Machine-learning estimates, not calculations

4H-SiC (P63mc), Al on Si's site next to Bi on C's site | estimated hybrid DFT (HSE06) | pair binding energy for Al_Si⁰ + Bi_C⁺² → (Al_Si–Bi_C)⁺² (> 0 is attractive): 1.38 eV
HfO2 (Pca21), Be on Hf's site next to Mg on Hf's site | estimated hybrid DFT (HSE06) | pair binding energy for neutral pair from neutral constituents (> 0 is attractive): 1.94 eV
α-Al₂O₃ (R-3c, No. 167), complex formed by an interstitial Mn atom and substitutional Fe on the Al site | ML-predicted hybrid DFT (HSE06) (remark: shallow levels aren't counted) | (-1/-2) double acceptor level above the valence band: 7.24 eV